Q: What does ML-r2SCAN give for Mo–Al–In metallic glass (66 at.% Mo, 24 at.% Al and 10 at.% In) (remark: a learned potential made the glass; the modulus is about 15% above a fully relaxed glass's)?
A: The Young's modulus is 150 GPa.